Machine-learning estimates, not calculations

{"compound": "RbDyO2 (0001) grown on ZnSiN2 (100)", "method": "ML-r²SCAN+rVV10", "work of separation [J/m²]": 0.54}
{"compound": "Pd3Te2 (010) grown on Cr3C (010)", "method": "ML-r²SCAN+rVV10", "work of separation [J/m²]": 3.64}
{"compound": "MnPt (001) grown on BaMoO4 (001)", "method": "ML-r²SCAN+rVV10", "remark": "this method failed a lab check: work of separation", "work of separation [J/m²]": 1.21}
{"compound": "Cu2HgGeS4 (001) grown on In2S3 (001)", "method": "ML-r²SCAN+rVV10", "work of separation [J/m²]": 0.61}
{"compound": "CuAu3 (100) grown on TiN (100)", "method": "ML-r²SCAN+rVV10", "work of separation [J/m²]": 1.69}
{"compound": "Fd-3m YNi2(110) on Pm-3m TiRu(110)", "method": "ML-r²SCAN+rVV10", "work of separation [J/m²]": 4.15}
{"compound": "IrO2 (110) grown on TiIr3 (100)", "method": "ML-r²SCAN+rVV10", "work of separation [J/m²]": 4.1}
{"compound": "Fd-3m YRh2(111) on R-3c NdAlO3(0001)", "method": "ML-r²SCAN+rVV10", "remark": "this method failed a lab check: work of separation", "work of separation [J/m²]": 2.1}
{"compound": "P-62m TaN(11-20) on F-43m CdS(100)", "method": "ML-r²SCAN+rVV10", "remark": "this method failed a lab check: work of separation", "work of separation [J/m²]": 0.53}
{"compound": "Al (111) grown on Cr3C2 (001)", "method": "ML-r²SCAN+rVV10", "work of separation [J/m²]": 3.94}
{"compound": "F-43m AlAs(110) on Pnma BeAl2O4(101)", "method": "ML-r²SCAN+rVV10", "work of separation [J/m²]": 1.14}
{"compound": "Sr2Nb5O9 (001) grown on SrNb4O6 (001)", "method": "ML-r²SCAN+rVV10", "work of separation [J/m²]": 2.58}
{"compound": "TiSi2 (111) (Fddd) grown on TiB (001)", "method": "ML-r²SCAN+rVV10", "work of separation [J/m²]": 3.42}
{"compound": "V2AlC (0001) grown on ThRh3 (110)", "method": "ML-r²SCAN+rVV10", "work of separation [J/m²]": 5.12}
{"compound": "TaAs (001) grown on YCuS2 (100)", "method": "ML-r²SCAN+rVV10", "remark": "this method failed a lab check: work of separation", "work of separation [J/m²]": 1.84}
{"compound": "Fm-3m PaN(100) on Fd-3m YNi2(100)", "method": "ML-r²SCAN+rVV10", "work of separation [J/m²]": 3.05}